Surrogate-model predictions

According to ML-estimated HSE06, the nearest-neighbour configuration of the C_i defect and a single Mn interstitial in wurtzite AlN has a fixed-charge binding energy (q = -1) of 2.26 eV.